orthorhombic InGaN2(100) [wurtzite (11-20)] grown on tetragonal InGaP2(100) [zincblende (110)] was studied in ML-r2SCAN+rVV10, where its shortest film–substrate distance equals 1.86 angstrom.
hexagonal LaZn5(11-21) grown on hexagonal Ru(10-10) was studied in ML-r2SCAN+rVV10, where its shortest film–substrate distance equals 2.47 angstrom.
Fm-3m SnTe(100) on Fm-3m BaSe(100) was studied in ML-r2SCAN+rVV10, where its shortest film–substrate distance equals 2.92 angstrom.
Pa-3 SrN2O6(100) on Pa-3 MgSe2(100) was studied in ML-r2SCAN+rVV10, where its shortest film–substrate distance equals 2.18 angstrom.
Within ML-r2SCAN+rVV10, orthorhombic V2MoO8(100) grown on rhombohedral RbHoSe2(0001), coincidence cell 2 is found to have a shortest film–substrate distance of 2.84 angstrom.
Within ML-r2SCAN+rVV10, tetragonal Ga2Te5(101) grown on ε-GaSe(0001) is found to have a shortest film–substrate distance of 3.52 angstrom.
tetragonal CuAl2(101) grown on rhombohedral ZnPtF6(12-32) was studied in ML-r2SCAN+rVV10, where its shortest film–substrate distance equals 1.70 angstrom.
Within ML-r2SCAN+rVV10, Pnma BaH2(100) on C2/c Lu2SiO5(10-1) is found to have a shortest film–substrate distance of 2.00 angstrom.